Rough figures, taken from calculations and perturbed at random

Crystal	Space group	System	Method	Remark	Result
crystalline InGaZnO4, with Ga and Zn ordered in rows	-	Zn occupying one Ga site adjacent to a single In vacancy	approximate HSE06	Zn_Ga–v_In can rearrange into a lower defect	complex binding energy for total charge -3 -0.29 eV
alpha-quartz SiO2	-	Mg_Si-K_i complex	approximate HSE06	the host may rearrange around K_i(-1)	binding energy for E_F pinned at the conduction band's bottom 0.23 eV
zinc-blende GaAs	F-43m	nearest-neighbor pair of In substituting for Ga and substitutional As on the Ga sublattice	approximate HSE06	-	association energy for As_Ga(+1) + In_Ga(0) → As_Ga–In_Ga(+1) 0.08 eV
bixbyite Y2O3	-	N on O's site next to N on O's site	approximate HSE06	-	binding energy (positive if they attract) (between neutral defects) 0.88 eV